{"compound": "CdS/MgS₁₋ₓSeₓ (x = 0.8125) interface, coherently strained to (001)-oriented GaSb", "method": "ML-HSE06 with spin–orbit coupling", "remark": "this method failed a lab check", "barrier height for holes going from CdS to MgS₀.₁₈₇₅Se₀.₈₁₂₅ [eV]": 0.3}
{"compound": "AlAs₁₋ₓSbₓ (x = 0.5)/GaAs₁₋ₓSbₓ (x = 0.75) interface, coherently strained to (001)-oriented InP", "method": "ML-HSE06 with spin–orbit coupling", "remark": "this method failed a lab check", "barrier height for holes going from AlAs₀.₅Sb₀.₅ to GaAs₀.₂₅Sb₀.₇₅ [eV]": -0.7}
{"compound": "AlAs₁₋ₓSbₓ (x = 0.75)/AlAs₁₋ₓSbₓ (x = 0.5625) interface, coherently strained to (001)-oriented GaSb", "method": "ML-HSE06 with spin–orbit coupling", "remark": "this method failed a lab check", "barrier height for holes going from AlAs₀.₂₅Sb₀.₇₅ to AlAs₀.₄₃₇₅Sb₀.₅₆₂₅ [eV]": 0.1}
{"compound": "MgSe/InₓAl₁₋ₓP (x = 0.9375) interface, coherently strained to (001)-oriented GaAs₀.₅P₀.₅", "method": "ML-HSE06 with spin–orbit coupling", "remark": "this method failed a lab check", "barrier height for holes going from MgSe to In₀.₉₃₇₅Al₀.₀₆₂₅P [eV]": -1.4}
{"compound": "Zn₀.₀₆₂₅Mg₀.₉₃₇₅S₀.₆₂₅Se₀.₁₂₅Te₀.₂₅/CdₓMg₁₋ₓSe (x = 0.125) interface, coherently strained to (001)-oriented GaAs", "method": "ML-HSE06 with spin–orbit coupling", "remark": "this method failed a lab check", "barrier height for holes going from Zn₀.₀₆₂₅Mg₀.₉₃₇₅S₀.₆₂₅Se₀.₁₂₅Te₀.₂₅ to Cd₀.₁₂₅Mg₀.₈₇₅Se [eV]": 0.5}
{"compound": "AlAs₁₋ₓSbₓ (x = 0.75)/InₓGa₁₋ₓP (x = 0.5) interface, coherently strained to (001)-oriented InP", "method": "ML-HSE06 with spin–orbit coupling", "remark": "this method failed a lab check", "barrier height for holes going from AlAs₀.₂₅Sb₀.₇₅ to In₀.₅Ga₀.₅P [eV]": 0.5}
{"compound": "InₓGa₁₋ₓAs (x = 0.4375)/In₀.₆₈₇₅Al₀.₂₅Ga₀.₀₆₂₅P interface, coherently strained to (001)-oriented Al₀.₉₃₇₅Ga₀.₀₆₂₅As₀.₃₁₂₅P₀.₆₈₇₅", "method": "ML-HSE06 with spin–orbit coupling", "remark": "this method failed a lab check", "barrier height for holes going from In₀.₄₃₇₅Ga₀.₅₆₂₅As to In₀.₆₈₇₅Al₀.₂₅Ga₀.₀₆₂₅P [eV]": 0.7}
{"compound": "AlSb/In0.75Al0.25Sb on GaAs0.125Sb0.875(001)", "method": "ML-HSE06 with spin–orbit coupling", "remark": "this method failed a lab check", "barrier height for holes going from AlSb to In₀.₇₅Al₀.₂₅Sb [eV]": -0.6}
{"compound": "InAs0.3125P0.6875/InAs0.5P0.5 on In0.75Al0.25As(001)", "method": "ML-HSE06 with spin–orbit coupling", "remark": "this method failed a lab check", "barrier height for holes going from InAs₀.₃₁₂₅P₀.₆₈₇₅ to InAs₀.₅P₀.₅ [eV]": -0.1}
{"compound": "Si₀.₅₉₃₇₅Ge₀.₂₈₁₂₅Sn₀.₁₂₅/Ge₁₋ₓSnₓ (x = 0.125) interface, coherently strained to (001)-oriented Si", "method": "ML-HSE06 with spin–orbit coupling", "remark": "this method failed a lab check", "barrier height for holes going from Si₀.₅₉₃₇₅Ge₀.₂₈₁₂₅Sn₀.₁₂₅ to Ge₀.₈₇₅Sn₀.₁₂₅ [eV]": -0.6}
{"compound": "In0.375Ga0.625As0.3125Sb0.6875/In0.6875Al0.125Ga0.1875As on InP(001)", "method": "ML-HSE06 with spin–orbit coupling", "remark": "this method failed a lab check", "barrier height for holes going from In₀.₃₇₅Ga₀.₆₂₅As₀.₃₁₂₅Sb₀.₆₈₇₅ to In₀.₆₈₇₅Al₀.₁₂₅Ga₀.₁₈₇₅As [eV]": 0.8}
{"compound": "In₀.₆₂₅Al₀.₃₇₅As₀.₉₃₇₅P₀.₀₆₂₅/In₀.₄₃₇₅Ga₀.₅₆₂₅As₀.₉₃₇₅P₀.₀₆₂₅ interface, coherently strained to (001)-oriented GaAs", "method": "ML-HSE06 with spin–orbit coupling", "remark": "this method failed a lab check", "barrier height for holes going from In₀.₆₂₅Al₀.₃₇₅As₀.₉₃₇₅P₀.₀₆₂₅ to In₀.₄₃₇₅Ga₀.₅₆₂₅As₀.₉₃₇₅P₀.₀₆₂₅ [eV]": -0.1}
{"compound": "AlAs₁₋ₓPₓ (x = 0.6875)/GaAs₁₋ₓPₓ (x = 0.1875) interface, coherently strained to (001)-oriented Al₀.₆₂₅Ga₀.₃₇₅P", "method": "ML-HSE06 with spin–orbit coupling", "remark": "this method failed a lab check", "barrier height for holes going from AlAs₀.₃₁₂₅P₀.₆₈₇₅ to GaAs₀.₈₁₂₅P₀.₁₈₇₅ [eV]": -0.9}
{"compound": "AlₓGa₁₋ₓAs (x = 0.0625)/AlₓGa₁₋ₓAs (x = 0.125) interface, coherently strained to (001)-oriented GaAs", "method": "ML-HSE06 with spin–orbit coupling", "remark": "this method failed a lab check", "barrier height for holes going from Al₀.₀₆₂₅Ga₀.₉₃₇₅As to Al₀.₁₂₅Ga₀.₈₇₅As [eV]": 0.0}
{"compound": "Si0.75Ge0.15625Sn0.09375/GaAs on GaAs(001)", "method": "ML-HSE06 with spin–orbit coupling", "remark": "this method failed a lab check", "barrier height for holes going from Si₀.₇₅Ge₀.₁₅₆₂₅Sn₀.₀₉₃₇₅ to GaAs [eV]": 0.1}
{"compound": "MgS/ZnSe₁₋ₓTeₓ (x = 0.5625) interface, coherently strained to (001)-oriented GaAs", "method": "ML-HSE06 with spin–orbit coupling", "remark": "this method failed a lab check", "barrier height for holes going from MgS to ZnSe₀.₄₃₇₅Te₀.₅₆₂₅ [eV]": -2.4}
{"compound": "InₓAl₁₋ₓP (x = 0.5625)/InₓGa₁₋ₓP (x = 0.5625) interface, coherently strained to (001)-oriented GaAs", "method": "ML-HSE06 with spin–orbit coupling", "remark": "this method failed a lab check", "barrier height for holes going from In₀.₅₆₂₅Al₀.₄₃₇₅P to In₀.₅₆₂₅Ga₀.₄₃₇₅P [eV]": -0.2}
{"compound": "Hg₀.₆₈₇₅Zn₀.₁₈₇₅Cd₀.₁₂₅S₀.₀₆₂₅Te₀.₉₃₇₅/Hg₀.₅Mg₀.₅S₀.₂₅Te₀.₇₅ interface, coherently strained to (001)-oriented CdTe", "method": "ML-HSE06 with spin–orbit coupling", "remark": "this method failed a lab check", "barrier height for holes going from Hg₀.₆₈₇₅Zn₀.₁₈₇₅Cd₀.₁₂₅S₀.₀₆₂₅Te₀.₉₃₇₅ to Hg₀.₅Mg₀.₅S₀.₂₅Te₀.₇₅ [eV]": 0.4}
{"compound": "AlP/AlₓGa₁₋ₓSb (x = 0.375) interface, coherently strained to (001)-oriented GaSb", "method": "ML-HSE06 with spin–orbit coupling", "remark": "this method failed a lab check", "barrier height for holes going from AlP to Al₀.₃₇₅Ga₀.₆₂₅Sb [eV]": -0.8}
{"compound": "GaAs₁₋ₓSbₓ (x = 0.375)/ZnₓMg₁₋ₓSe (x = 0.5625) interface, coherently strained to (001)-oriented CdSe", "method": "ML-HSE06 with spin–orbit coupling", "remark": "this method failed a lab check", "barrier height for holes going from GaAs₀.₆₂₅Sb₀.₃₇₅ to Zn₀.₅₆₂₅Mg₀.₄₃₇₅Se [eV]": 1.5}
{"compound": "InAs₁₋ₓPₓ (x = 0.9375)/InAs₁₋ₓPₓ (x = 0.75) interface, coherently strained to (001)-oriented InP", "method": "ML-HSE06 with spin–orbit coupling", "remark": "this method failed a lab check", "barrier height for holes going from InAs₀.₀₆₂₅P₀.₉₃₇₅ to InAs₀.₂₅P₀.₇₅ [eV]": -0.1}
{"compound": "AlₓGa₁₋ₓSb (x = 0.4375)/In₀.₈₁₂₅Al₀.₁₈₇₅As₀.₇₅P₀.₂₅ interface, coherently strained to (110)-oriented InAs", "method": "ML-HSE06 with spin–orbit coupling", "remark": "this method failed a lab check", "barrier height for holes going from Al₀.₄₃₇₅Ga₀.₅₆₂₅Sb to In₀.₈₁₂₅Al₀.₁₈₇₅As₀.₇₅P₀.₂₅ [eV]": 0.6}
{"compound": "Al0.9375Ga0.0625As0.4375Sb0.5625/In0.75Al0.125Ga0.125As0.0625P0.9375 on InP(110)", "method": "ML-HSE06 with spin–orbit coupling", "remark": "this method failed a lab check", "barrier height for holes going from Al₀.₉₃₇₅Ga₀.₀₆₂₅As₀.₄₃₇₅Sb₀.₅₆₂₅ to In₀.₇₅Al₀.₁₂₅Ga₀.₁₂₅As₀.₀₆₂₅P₀.₉₃₇₅ [eV]": 0.5}
{"compound": "Ge/Si₁₋ₓGeₓ (x = 0.03125) interface, coherently strained to (001)-oriented Si₀.₈₇₅Ge₀.₁₂₅", "method": "ML-HSE06 with spin–orbit coupling", "remark": "this method failed a lab check", "barrier height for holes going from Ge to Si₀.₉₆₈₇₅Ge₀.₀₃₁₂₅ [eV]": 1.0}